Estimates for ideal, clean interfaces

We ran ML-r²SCAN+rVV10 on P42/mnm CoGa3(001) on F-43m AlSb(100) (remark: this method failed a lab check: work of separation) and found that its separation work is 2.1 J m⁻².
We ran ML-r²SCAN+rVV10 on PaN(100) with a Ti6O(10-10) overlayer and found that its separation work is 3.9 J m⁻².